Surrogate-model predictions

wurtzite GaN, substitutional Mn on the Ga sublattice next to substitutional Y on the Ga sublattice
functional: ML-estimated HSE06
fixed-charge binding energy for Mn_Ga(-1) + Y_Ga(0) → Mn_Ga–Y_Ga(-1): 0.08 eV

monoclinic HfO2, Ca substituting for Hf next to interstitial N
functional: estimated HSE06
binding energy (Fermi level at the host's own trapped hole's level): 1.04 eV